Formula	Theory	Dens. [g/cc]
amorphous Te$_{0.62}$Si$_{0.24}$Sb$_{0.14}$	an ML model of a learned potential	4.72
amorphous Te$_{0.71}$As$_{0.22}$Ga$_{0.07}$	an ML model of a learned potential	5.51
amorphous Al77Mg23 oxide	an ML model of a learned potential	2.88
amorphous Si52Sc21Sr18Ti9 oxynitride with 14% N	an ML model of a learned potential	3.22
amorphous Ta55La26Si11Sc8 oxide	an ML model of a learned potential	6.09
amorphous Si52Sr48 oxynitride with 21% N	an ML model of a learned potential	3.64
amorphous Al45Si40La15 oxide	an ML model of a learned potential	3.20
amorphous Si62La38 oxynitride with 27% N	an ML model of a learned potential	4.31
amorphous Si$_{0.55}$Al$_{0.31}$La$_{0.14}$O$_x$	an ML model of a learned potential	3.00
amorphous Si95Mg5 oxynitride with 37% N	an ML model of a learned potential	2.61
amorphous Sc$_{0.43}$Ge$_{0.3}$Ti$_{0.27}$O$_x$	an ML model of a learned potential	3.94
amorphous Te44Y24Sc19Ti13 oxide	an ML model of a learned potential	4.64
amorphous Al$_{0.36}$La$_{0.35}$Si$_{0.29}$O$_x$	an ML model of a learned potential	4.13
amorphous Se$_{0.74}$Ge$_{0.17}$Sb$_{0.09}$	an ML model of a learned potential	4.27
amorphous Mg$_{0.86}$Sc$_{0.14}$O$_x$	an ML model of a learned potential	3.12
amorphous Li29Ga50Pt21	an ML model of a learned potential	4.85